# Output of a DFT surrogate for possibly hypothetical materials (not calculations)

At the ML-DFT-r2SCAN level, Ba3Nb4O12 (Im-3) shows an elastic stiffness C12 of 98 GPa.
According to ML-DFT-r2SCAN, CaPt2GaSi (P4/nmm) has an elastic stiffness C13 of 120 GPa.